Machine-learning estimates, not calculations

Q: What does surrogate HSE06 give for Sb in place of one La atom paired with Sn substituting for La in hexagonal La2O3 (remark: shallow levels aren't counted)?
A: The thermodynamic charge transition level (-3/-5) from the valence band is 5 eV.

Task: estimate the ML-predicted HSE06 result for B on Si's site next to C on N's site in beta-Si3N4 (remark: shallow levels aren't counted).
Answer: transition level above valence band (0/-1) 2.46 eV

Task: estimate the estimated HSE06 result for the Fe_i defect as a nearest neighbour of O at an interstitial site in α-quartz SiO2 (remark: shallow levels aren't counted).
Answer: position of the 0/-1 level above the VBM 4.67 eV

Task: estimate the estimated HSE06 result for substitutional sodium on the tin sublattice beside a Ge_Sn substitution in rutile SnO2 (remark: shallow levels aren't counted).
Answer: energy of the 0/-1 transition above the valence band top 0.89 eV

Q: What does ML-estimated HSE06 give for the Be_Hf-Cu_Hf complex in monoclinic HfO2 (remark: shallow levels aren't counted)?
A: The -1/-2 ionization level above the VBM is 1.78 eV.

Q: What does ML-predicted HSE06 give for interstitial Mn next to interstitial O in bixbyite In2O3 (remark: shallow levels aren't counted)?
A: The +2/+1 charge-state transition energy above the VBM is 1.39 eV.

Q: What does ML-estimated HSE06 give for interstitial Li next to interstitial Ni in diamond (remark: shallow levels aren't counted)?
A: The ε(+1/0) above the valence band maximum is 3.08 eV.

Q: What does surrogate HSE06 give for the Ca_La-Fe_Al pair in rhombohedral perovskite LaAlO3 (remark: shallow levels aren't counted)?
A: The energy of the 0/-1 transition above the valence band top is 1 eV.

Task: estimate the ML-estimated HSE06 result for a complex of an extra, interstitial Cr atom and a Cr interstitial in α-Al2O3 [R-3c] (remark: shallow levels aren't counted).
Answer: thermodynamic +4/+3 level above the valence band 2.73 eV

Q: What does ML-estimated HSE06 give for the 1NN complex of one Si atom in place of a host Hf atom with the Ge-on-Si substitution in hafnon, HfSiO4 (remark: shallow levels aren't counted)?
A: The +1/0 level relative to the VBM is 0.6 eV.

Q: What does surrogate HSE06 give for Al occupying one C site as a nearest neighbour of an interstitial Cu atom in 4H-SiC (remark: shallow levels aren't counted)?
A: The transition level above valence band (+2/+1) is 0.4 eV.

Q: What does ML-estimated HSE06 give for a complex of an extra, interstitial C atom and a F interstitial in wurtzite GaN [P63mc] (remark: shallow levels aren't counted)?
A: The transition level above valence band (+2/+1) is 0.21 eV.

Q: What does ML-predicted HSE06 give for an extra H atom between lattice sites adjacent to Ni at an interstitial site in cubic Y2O3 (remark: shallow levels aren't counted)?
A: The transition level above valence band (0/-1) is 3.65 eV.

Q: What does ML-HSE06 give for C on O's site next to Li on Zr's site in HfZrO4 [Pc] (an ordered alloy) (remark: shallow levels aren't counted)?
A: The transition level for +1/-1 relative to the VBM is 3.75 eV.

Task: estimate the estimated HSE06 result for the nearest-neighbour configuration of Sc at a site normally held by Mg and C at an interstitial site in MgO [Fm-3m] (remark: shallow levels aren't counted).
Answer: position of the +3/+2 level above the VBM 1.84 eV

Q: What does ML-estimated HSE06 give for substitutional arsenic on the silicon sublattice paired with a lithium atom at an interstitial site in silicon (remark: shallow levels aren't counted)?
A: The (+2/0) level measured from the valence band maximum is 0.89 eV.